a-Si–B–H (52 at.% Si, 29 at.% B and 19 at.% H, density 2.305 g/cm³) | ML-r2SCAN meta-GGA (remark: a learned potential made the glass) | low-frequency dielectric constant: 18.1
a-SiO₂/(Ba,Ho)Ox/a-HfO₂ (Ba:Ho = 75:25 in the interlayer) | ML-r2SCAN meta-GGA (remark: a learned potential made the glass; this method failed a lab check; the HfO2 is largely crystalline) | ΔVth: -1.149 V
OCdBiSb (space group I4/mmm, tetragonal) | ML-r²SCAN+rVV10 | B0: 63 GPa
InCuSe4 (space group Pna21) | ML-r²SCAN+rVV10 | average lattice thermal conductivity κL at room temperature without isotope scattering (Boltzmann transport equation, r2SCAN): 1.30 W m⁻¹ K⁻¹
Mg2FeNbO6 (space group R3), at 300 K | ML-r²SCAN+U | isotope-pure lattice thermal conductivity (LTC): 7.7 W m⁻¹ K⁻¹
BaSi2O5 (space group C2/c), P on Si's site, in the growth that favours it most | ML-r²SCAN with HSE06 band edges (remark: further charges may be stable) | formation energy for EF in the middle of the band gap: 0.28 eV
CaAgIn (space group Pnma, orthorhombic) | ML-r2SCAN meta-GGA | E_form: -0.45 eV per atom
C₁₂H₂₁N₂NaO (space group P-1, triclinic) | ML-r²SCAN+rVV10 | B0: 11.8 GPa
YHfTaO₆ (space group P2₁/c, monoclinic) | ML-HSE06 hybrid DFT | estimated band gap: 5.80 eV
Sc₃Be₃AlIn₄Pb₉O₂₄ (space group Cm, monoclinic) | ML-r2SCAN meta-GGA | estimated band gap: 2.50 eV
NiTh₅N₄ (space group R3m, rhombohedral) | ML-r2SCAN meta-GGA | plasma frequency: 3.55 eV
CeCuH₄ (space group Ama2, orthorhombic) | ML-r2SCAN meta-GGA | B0: 76 GPa
CaY₃Rh₈ (space group P31c, trigonal) | ML-r2SCAN meta-GGA | resistivity ρ at 300 K: 43.9 μΩ-cm
Sr3MoO6 (space group C2/m), (100) surface, from the bulk band edges | ML-r2SCAN meta-GGA | VBM depth below vacuum: 5.43 eV
cubic MgPd(110) on a cubic gallium phosphide (110) substrate | ML-r²SCAN+rVV10 with HSE06 band edges (remark: this method failed a lab check) | electron Schottky barrier: 1.19 eV
Mg₁₈Zn₆Si₃SnO₃₂ (space group Fm-3m, cubic) | ML-HSE06 hybrid DFT | high-frequency relative permittivity: 3.10
La4SnSe7 (space group P-3m1) | ML-HSE06 hybrid DFT | estimated band gap: 1.81 eV
a-Sn₀.₇₅Ga₀.₁₈Zn₀.₀₇O₁.₈₄ | ML-r2SCAN meta-GGA (remark: a learned potential made the glass) | low-frequency dielectric constant: 14.2
Zn(NH₃)CO₃ (space group Pna2₁, orthorhombic), Ni_Zn | ML-r²SCAN+rVV10 with HSE06 band edges (remark: further charges may be stable) | acceptor ionization energy (0/-1): 4.87 eV
Cr in hcp Co at 850 K | ML-r2SCAN meta-GGA | ΔG_seg at grain boundaries: -0.17 eV
Ti₅Mo₄Pd (space group P-6m2, hexagonal) | ML-r2SCAN meta-GGA | plasma frequency: 4.03 eV
Fm-3m Cu(111) on R3m InGaZnO4(11-20) | ML-r²SCAN+rVV10 with HSE06 band edges (remark: this method failed a lab check) | electron Schottky barrier: 0.38 eV
hexagonal boron nitride (0001) deposited on tetragonal barium molybdate (101) | ML-r²SCAN+rVV10 with HSE06 band edges | valence band offset ΔEv (positive if lower in BaMoO₄): 0.15 eV
Sr₂CdO₃ (space group P-3m1, trigonal), N_O, in the growth that favours it most | ML-r²SCAN with HSE06 band edges (remark: further charges may be stable) | formation energy for EF in the middle of the band gap: 3.24 eV
ZrFe₂P₂ (space group I4/mmm, tetragonal) | ML-r2SCAN meta-GGA | resistivity ρ at 300 K: 24.7 μΩ-cm
a-Si₀.₇₃Hf₀.₂₂Y₀.₀₅O₁.₉₇₅ | ML-r²SCAN with HSE06's shift (remark: a learned potential made the glass; this method failed a lab check) | estimated Tauc band gap: 6.34 eV
(0 1 0)-oriented K₂S(TeO₃)₂ surface (space group Fdd2, orthorhombic), from the bulk band edges | ML-r2SCAN meta-GGA | VBM depth below vacuum: 5.79 eV
amorphous Al59Y23Ni18 oxynitride with 30% N | ML-r2SCAN meta-GGA (remark: a learned potential made the glass) | low-frequency dielectric constant: 12.7
C10H10ClNO (space group P21), neutral O vacancy, O-rich | ML-r²SCAN+rVV10 | defect formation energy: 2.94 eV
palladium hydride contact to AlGaN₂(10-10) | ML-r²SCAN with HSE06 band edges (remark: this method failed a lab check) | electron Schottky barrier: 1.99 eV
Fm-3m Mg2Ge(111) on Fd-3m Si(100) | ML-r²SCAN+rVV10 with HSE06 band edges | valence band offset ΔEv (positive if lower in Si): 0.20 eV
P63/mmc MnSb(10-10) on Fd-3m ZnAl2S4(110) | ML-r²SCAN+rVV10 (remark: this method failed a lab check) | work of separation: 0.62 J m-2